Ba3SrSi4O12 in R-3c by ML-r2SCAN meta-GGA -> static k value 9.7
amorphous Ta39Al26Zr18Hf17 oxide by ML-r2SCAN+rVV10 (remark: a learned potential made the glass) -> density ρ 6.80 g/cm^3
CaTiO3/KNbO3 heterojunction, strained to PrScO3 (001) by an ML model of a dielectric-dependent hybrid+SOC (remark: this method failed a lab check) -> valence band offset E_v(CaTiO3) − E_v(KNbO3) -0.01 eV
Ca2Fe3Ge in R-3m, no. 166, neutral vacant Fe site (Va_Fe), at the Fe-rich extreme by ML-r2SCAN meta-GGA -> defect formation enthalpy ΔH_f 0.69 eV
Ni2ScTaO6 in R3, at 300 K by ML-r2SCAN+U -> lattice thermal conductivity without isotope scattering 9.2 W m-1 K-1
NiAg4Sb2Pd2 in I4/mcm, no. 140 by ML-r2SCAN meta-GGA -> resistivity ρ at 300 K 18.5 micro-ohm cm
Tl2Ag2SnTe4 in P-1, no. 2 by ML-r2SCAN meta-GGA -> predicted band-gap energy 0.57 eV
a-SiO2/a-HfO2 heterostructure with a ternary oxide interlayer of 75 cation% B and 25 cation% Ge by ML-r2SCAN meta-GGA (remark: a learned potential made the glass; this method failed a lab check; the HfO2 is largely crystalline) -> ΔV_T -0.151 V
Zn7PtIn2Al2 in P6_3/mmc, no. 194 by ML-r2SCAN+rVV10 -> bulk modulus B_0 89 GPa
Na2ZnCl4 in Fd-3m, no. 227 by ML-r2SCAN meta-GGA -> electronic dielectric permittivity ε_el (r2SCAN meta-GGA) 2.57
Sr2YSn2AlO7 in Ima2, no. 46 by ML-r2SCAN meta-GGA -> shear modulus 45.1 GPa
Sr2LaCu2ZnSn3(100) in Pmmn, no. 59 by ML-DFT-LDA -> work function 3.67 eV
Ni6PtO8 in Fm-3m, no. 225 by ML-r2SCAN+U -> bulk modulus B_0 179 GPa
amorphous GaSiSbS (atomic ratio Ga:Si:Sb:S = 4:5:5:86) by ML-HSE06 hybrid DFT (remark: a learned potential made the glass) -> predicted band gap E_g excluding band-tail states 2.68 eV
Ge8H20F6N4O6PRh2 in P-1, no. 2 by ML-r2SCAN+rVV10 -> E_form -0.96 eV/atom
PtNi in R-3m, neutral Ni vacancy, Ni-rich by ML-r2SCAN meta-GGA -> defect formation enthalpy ΔH_f 1.18 eV